Machine-learning estimates, not calculations

estimated HSE06 gives Ba on Ga's site next to Ga on As's site in zinc-blende GaAs (space group F-43m) a pair binding energy (Fermi level at the valence band maximum, isolated defects minus complex) of 1.05 eV.